Provenance: each value below was estimated by a machine-learned model emulating the named method, and none was calculated or measured. Some random noise has been added.

Result for a film of Ag(111) on tetragonal zirconia-type HfO2(101) with C impurities at 1.1e15 cm⁻² at the interface (remark: not checked against measurements), estimated r2SCAN meta-GGA level, work of separation: 0.3 J m-2.
Estimated r2SCAN meta-GGA predicts the separation energy per unit area (after relaxation, impurity kept on the side that minimizes the energy) for the Au(111)/BeO(11-20) interface after the addition of 13.8 atoms/nm² of C (remark: not checked against measurements) to be 0.0 J m-2.
Next is the Sr(111)/Al-terminated Ti2AlC(0001) stack with 1.29 ML of Zr between the layers (remark: not checked against measurements), where estimated r2SCAN meta-GGA puts the interfacial work of separation (both surfaces relaxed, impurity retained by the one that binds it more strongly) at 1.64 J m-2.
For the work of adhesion (energy per area to part the interface into relaxed surfaces, leaving the impurity where the energy is lower) of Ta(110) on tetragonal zirconia-type ZrO2(101) with 13.2 O atoms per square nanometre between them (remark: this method failed a lab check: a work of adhesion's change between two substrates), estimated r2SCAN+rVV10 yields about 1.0 J m-2.
If estimated r2SCAN+rVV10 is used for an overlayer of Sn(100) on HfC(001) with O impurities at 4.7e14 cm⁻² at the buried interface (remark: this method has passed no lab check, and failed one on pairs that react), the resulting interfacial work of separation is 1.17 J m-2.
The estimated r2SCAN meta-GGA functional places the interfacial work of separation for the interface between TiAl(101) and CaF2(111) containing 3.0 atoms of S per square nanometre (remark: not checked against measurements) at about 0.3 J m-2.
With exchange and correlation described by estimated r2SCAN+rVV10, the work of separation for the In(101)/Sr-terminated SrMoO3(001) stack with 0.62 ML of O between the layers (remark: this method has passed no lab check, and failed one on pairs that react) is 1.6 J m-2.
In estimated r2SCAN+rVV10, the separation energy per unit area (after relaxation, impurity kept on the side that minimizes the energy) associated with IrO2(110) coated with Pd(001), with N at 1/2 monolayer coverage at the boundary (remark: this method has passed no lab check, and failed one on pairs that react) is 2.1 J m-2.
In the case of WO3(001) coated with Au(111), with F at 1.8 atoms per nm² at the boundary (remark: this method failed a lab check: a work of adhesion's change between two substrates), the work of separation (relaxed separated slabs minus the joined interface, per unit area, with the impurity on its preferred side) from estimated r2SCAN+rVV10 is 0.7 J m-2.
This section concerns a film of Sb(0001) on Hf-terminated HfB2(0001) with C at 0.86 monolayer coverage at the interface (remark: this method has passed no lab check, and failed one on pairs that react), whose relaxed separation energy per unit area in estimated r2SCAN+rVV10 is 1.5 J m-2.
We report the estimated r2SCAN meta-GGA relaxed adhesion energy (work per area to split the interface, minimized over which surface keeps the impurity) for In(101) deposited over 3.0e14 F atoms per square centimetre on Hf-terminated SrHfO3(101) (remark: not checked against measurements) as about 1.0 J m-2.
Note on an overlayer of Mo(110) on Pd2Si(10-11) with 7.0e14 Si atoms per square centimetre at the buried interface (remark: not checked against measurements): relaxed work of separation (impurity left on the energetically preferred surface) with estimated r2SCAN meta-GGA is 2.12 J m-2.
Modelling Ta-terminated Ta2B(001) covered first with 4.5 atoms/nm² of Cl and then with Nb(110) (remark: not checked against measurements) with estimated r2SCAN meta-GGA, one finds that the work of separation (relaxed separated slabs minus the joined interface, per unit area, with the impurity on its preferred side) is about 1.5 J m-2.
The interfacial work of separation (both surfaces relaxed, impurity retained by the one that binds it more strongly) that estimated r2SCAN+rVV10 assigns to an interface holding N at a dose of 4.4e14 cm^-2 between In(101) and YAlO3(100) (remark: this method failed a lab check: a work of adhesion's change between two substrates) is 1.0 J m-2.
Using estimated r2SCAN+rVV10, we find that the work of separation (relaxed, with the impurity staying on whichever surface gives the lower energy) for the Sc(0001)-on-B-terminated ZrB2(0001) interface carrying 1/4 ML of N (remark: this method has passed no lab check, and failed one on pairs that react) is about 6.69 J m-2.
Within estimated r2SCAN+rVV10, the separation energy per unit area (after relaxation, impurity kept on the side that minimizes the energy) for AlF3(10-10) coated with Cu3Au(111), with 8.3e14 atoms/cm² of S at the boundary (remark: this method failed a lab check: a work of adhesion's change between two substrates) comes to about 0.4 J m-2.
